## Sc10MgGa9O30 (scandium magnesium gallium oxide) in P-1, (10-2)-oriented surface
ML-RPBE results
DFT-RPBE adsorption energy E_ads of O: 2.34 eV

## lutetium orthoaluminate in Pnma, (121)-oriented surface
an ML model of the study of adsorption in HSE06+D4 (starting from r2SCAN's structures) results
ΔE_ads(OH) at the HSE06-D4 level: 0.65 eV